# Machine-learning estimates for possibly hypothetical materials

Calculations on Ti2Nb2Co (I4/mmm) with ML-r²SCAN yield an incompressibility of 150 GPa. With ML-r²SCAN, we obtain for TiMo3C4 (R-3m) an incompressibility of 340 GPa.